{"compound": "P4_2/mmc PtS (112) with a P2_12_12 Pd7Se4 (010) overlayer", "method": "ML-r²SCAN+rVV10 with HSE06 band edges", "remark": "this method failed a lab check", "electron barrier [eV]": 0.85}
{"compound": "F-43m TiCoSb (100) with a Cmcm BaPd (010) overlayer", "method": "ML-r²SCAN+rVV10 with HSE06 band edges", "remark": "this method failed a lab check", "electron barrier [eV]": 0.50}
{"compound": "Pnma LaFeO3 (110) with a P6/mmm VB2 (10-11) overlayer", "method": "ML-r²SCAN+rVV10 with HSE06 band edges", "remark": "this method failed a lab check", "electron barrier [eV]": 1.39}
{"compound": "Pnma YScO3 (110) with a P-3m1 Ta2C (0001) overlayer", "method": "ML-r²SCAN+rVV10 with HSE06 band edges", "remark": "this method failed a lab check", "electron barrier [eV]": 2.19}
{"compound": "P-3m1 SrZn2P2 (10-11) with a Fm-3m Ca (100) overlayer", "method": "ML-r²SCAN+rVV10 with HSE06 band edges", "remark": "this method failed a lab check", "electron barrier [eV]": 0.40}
{"compound": "I4/mmm NbGa3(001) on F-43m BeS(110)", "method": "ML-r²SCAN+rVV10 with HSE06 band edges", "remark": "this method failed a lab check", "electron barrier [eV]": 1.57}
{"compound": "P6/mmm NdGa2(0001) on R-3m B(01-12)", "method": "ML-r²SCAN+rVV10 with HSE06 band edges", "remark": "this method failed a lab check; 4f levels left out", "electron barrier [eV]": 1.22}
{"compound": "Pnma MgB4 (101) with a Pm-3m HoHg (110) overlayer, fit 2", "method": "ML-r²SCAN+rVV10 with HSE06 band edges", "remark": "this method failed a lab check; 4f levels left out", "electron barrier [eV]": 0.77}
{"compound": "P6_3mc GaN (10-10) with a Fm-3m Au (111) overlayer", "method": "ML-r²SCAN+rVV10 with HSE06 band edges", "remark": "this method failed a lab check", "electron barrier [eV]": 1.51}
{"compound": "I222 Ag2SrSnO4 (010) with a C2/m Pt3Si (110) overlayer", "method": "ML-r²SCAN+rVV10 with HSE06 band edges", "remark": "this method failed a lab check", "electron barrier [eV]": 0.50}
{"compound": "Pnma BaBr2 (100) with a P2_13 RhSi (100) overlayer", "method": "ML-r²SCAN+rVV10 with HSE06 band edges", "remark": "this method failed a lab check", "electron barrier [eV]": 2.06}
{"compound": "C2/c GdNbO4 (010) with a P6_3mc MoN (11-20) overlayer", "method": "ML-r²SCAN+rVV10 with HSE06 band edges", "remark": "this method failed a lab check; 4f levels left out", "electron barrier [eV]": 0.84}